Rough figures, taken from calculations and perturbed at random

Calculations on interstitial F next to interstitial O in diamond-cubic Ge in Fd-3m with approximate HSE06 yield a pairing energy (energy released on pairing) for (F$_{\mathrm{i}}$-O$_{\mathrm{i}}$)′ from F$_{\mathrm{i}}$′ + O$_{\mathrm{i}}^{×}$ of 0.85 eV. Calculations on a pair made of a fluorine-for-oxygen substitution and interstitial oxygen (F$_{\mathrm{O}}$–O$_{\mathrm{i}}$) in bixbyite Y$_{2}$O$_{3}$ with approximate HSE06 (remark: the host may rearrange around F_O–O_i(+2)) yield a pairing energy (energy released on pairing) for (F$_{\mathrm{O}}$-O$_{\mathrm{i}}$)$^{••}$ from F$_{\mathrm{O}}^{•}$ + O$_{\mathrm{i}}^{•}$ of -0.44 eV. Calculations on a pair made of aluminum at a substitutional site and a nickel interstitial defect (Al$_{\mathrm{Si}}$–Ni$_{\mathrm{i}}$) in Si with approximate HSE06 yield a pairing energy (energy released on pairing) for (Al$_{\mathrm{Si}}$-Ni$_{\mathrm{i}}$)′ from Al$_{\mathrm{Si}}$′ + Ni$_{\mathrm{i}}^{×}$ of -0.32 eV. With approximate HSE06, we obtain for a pair made of a lanthanum-for-hafnium substitution and a tin-for-hafnium substitution (LaHf–SnHf) in m-HfO$_{2}$ (remark: the host may rearrange around La_Hf–Sn_Hf(+1); the host may rearrange around La_Hf(+1)) a pairing energy (energy released on pairing) for (La$_{\mathrm{Hf}}$-Sn$_{\mathrm{Hf}}$)$^{•}$ from La$_{\mathrm{Hf}}^{•}$ + Sn$_{\mathrm{Hf}}^{×}$ of 0.01 eV. With approximate HSE06, we obtain for F on O's site next to Sc on Zr's site in monoclinic ZrO2 in P21/c a pairing energy (energy released on pairing) for (F$_{\mathrm{O}}$-Sc$_{\mathrm{Zr}}$)$^{×}$ from F$_{\mathrm{O}}^{•}$ + Sc$_{\mathrm{Zr}}$′ of 0.39 eV. With approximate HSE06, we obtain for Ga on Al's site next to Li on Al's site in wurtzite AlN in P63mc a pairing energy (energy released on pairing) for (Ga$_{\mathrm{Al}}$-Li$_{\mathrm{Al}}$)′ from Ga$_{\mathrm{Al}}^{×}$ + Li$_{\mathrm{Al}}$′ of 0.17 eV. With approximate HSE06, we obtain for a pair made of a lanthanum-for-zirconium substitution and an yttrium-for-zirconium substitution (LaZr–YZr) in ordered Hf$_{0.5}$Zr$_{0.5}$O$_{2}$ in Pc, #7 (ordered mixed crystal) a pairing energy (energy released on pairing) for (La$_{\mathrm{Zr}}$-Y$_{\mathrm{Zr}}$)′′ from La$_{\mathrm{Zr}}$′ + Y$_{\mathrm{Zr}}$′ of -0.22 eV. With approximate HSE06, we obtain for a pair made of a calcium-for-gallium substitution and a nitrogen-for-oxygen substitution (CaGa–NO) in monoclinic Ga$_{2}$O$_{3}$ a pairing energy (energy released on pairing) for neutral pair from neutral constituents of 0.88 eV. With approximate HSE06, we obtain for Hf on Al's site next to a vacancy of Al in rhombohedral LaAlO3 in R-3c a pairing energy (energy released on pairing) for (Hf$_{\mathrm{Al}}$-V$_{\mathrm{Al}}$)′′ from Hf$_{\mathrm{Al}}^{•}$ + V$_{\mathrm{Al}}$′′′ of 0.48 eV. Calculations on B on Si's site next to interstitial Na in alpha-quartz SiO2 in P3221 with approximate HSE06 yield a pairing energy (energy released on pairing) for (B$_{\mathrm{Si}}$-Na$_{\mathrm{i}}$)$^{•}$ from B$_{\mathrm{Si}}^{×}$ + Na$_{\mathrm{i}}^{•}$ of 0.13 eV. Calculations on In on Ga's site next to a vacancy of Ga in wurtzite GaN in P63mc with approximate HSE06 (remark: In_Ga–v_Ga can rearrange into a lower defect) yield a pairing energy (energy released on pairing) for neutral pair from neutral constituents of 0.19 eV. With approximate HSE06, we obtain for a pair made of a niobium-for-titanium substitution and a hydrogen interstitial defect (Nb$_{\mathrm{Ti}}$–H$_{\mathrm{i}}$) in anatase (TiO$_{2}$) a pairing energy (energy released on pairing) for neutral pair from neutral constituents of -0.25 eV. With approximate HSE06, we obtain for a pair made of a silver-for-zinc substitution and an indium-for-zinc substitution (AgZn–InZn) in ZnO a pairing energy (energy released on pairing) for neutral pair from neutral constituents of 2.06 eV. Calculations on a pair made of a magnesium-for-aluminum substitution and an yttrium-for-aluminum substitution (MgAl–YAl) in alpha-Al$_{2}$O$_{3}$ with approximate HSE06 yield a pairing energy (energy released on pairing) for (Mg$_{\mathrm{Al}}$-Y$_{\mathrm{Al}}$)$^{×}$ from Mg$_{\mathrm{Al}}^{×}$ + Y$_{\mathrm{Al}}^{×}$ of 0.56 eV. With approximate HSE06, we obtain for interstitial H next to interstitial O in bixbyite In2O3 in Ia-3 a pairing energy (energy released on pairing) for (H$_{\mathrm{i}}$-O$_{\mathrm{i}}$)$^{•}$ from H$_{\mathrm{i}}^{•}$ + O$_{\mathrm{i}}^{×}$ of 0.31 eV. Calculations on a pair made of a nitrogen-for-oxygen substitution and a silicon-for-scandium substitution (NO–SiSc) in cubic Sc$_{2}$O$_{3}$ in Ia$\bar{3}$, #206 with approximate HSE06 yield a pairing energy (energy released on pairing) for (N$_{\mathrm{O}}$-Si$_{\mathrm{Sc}}$)$^{×}$ from N$_{\mathrm{O}}$′ + Si$_{\mathrm{Sc}}^{•}$ of 1.1 eV. With approximate HSE06, we obtain for a pair made of a nitrogen-for-phosphorus substitution and a zinc-for-indium substitution (NP–ZnIn) in InP a pairing energy (energy released on pairing) for neutral pair from neutral constituents of -0.19 eV. With approximate HSE06, we obtain for a pair made of a gallium-on-arsenic antisite and a gallium-on-arsenic antisite (GaAs–GaAs) in GaAs a pairing energy (energy released on pairing) for (Ga$_{\mathrm{As}}$-Ga$_{\mathrm{As}}$)$^{••}$ from Ga$_{\mathrm{As}}^{•}$ + Ga$_{\mathrm{As}}^{•}$ of 1.06 eV. Calculations on Zn on Ga's site next to a vacancy of Ga in InGaZnO4 in P2/m (an ordered alloy) with approximate HSE06 (remark: the host may rearrange around Zn_Ga–v_Ga(0); the host may rearrange around v_Ga(0); v_Ga can rearrange into a lower defect) yield a pairing energy (energy released on pairing) for E$_{F}$ = E$_{v}$ + E$_{g}$/2 of 0.3 eV. With approximate HSE06, we obtain for a pair made of a carbon-for-silicon substitution and a magnesium-for-silicon substitution (CSi–MgSi) in β-Si$_{3}$N$_{4}$ a pairing energy (energy released on pairing) for (C$_{\mathrm{Si}}$-Mg$_{\mathrm{Si}}$)′ from C$_{\mathrm{Si}}^{×}$ + Mg$_{\mathrm{Si}}$′ of 1.12 eV. With approximate HSE06, we obtain for a pair made of a boron-for-carbon substitution and a chlorine-for-carbon substitution (BC–ClC) in 4H-SiC a pairing energy (energy released on pairing) for (B$_{\mathrm{C}}$-Cl$_{\mathrm{C}}$)$^{••}$ from B$_{\mathrm{C}}$′ + Cl$_{\mathrm{C}}^{•••}$ of 1.1 eV. Calculations on a pair made of a nitrogen-for-oxygen substitution and a sodium-for-magnesium substitution (NO–NaMg) in MgO with approximate HSE06 yield a pairing energy (energy released on pairing) for (N$_{\mathrm{O}}$-Na$_{\mathrm{Mg}}$)′ from N$_{\mathrm{O}}^{×}$ + Na$_{\mathrm{Mg}}$′ of -0.32 eV. Calculations on O on C's site next to P on C's site in C in Fd-3m with approximate HSE06 yield a pairing energy (energy released on pairing) for (O$_{\mathrm{C}}$-P$_{\mathrm{C}}$)$^{••}$ from O$_{\mathrm{C}}^{•}$ + P$_{\mathrm{C}}^{•}$ of -0.18 eV. With approximate HSE06, we obtain for Al on Si's site next to P on Si's site in HfSiO4 in I41/amd a pairing energy (energy released on pairing) for (Al$_{\mathrm{Si}}$-P$_{\mathrm{Si}}$)$^{•}$ from Al$_{\mathrm{Si}}^{×}$ + P$_{\mathrm{Si}}^{•}$ of 0.31 eV.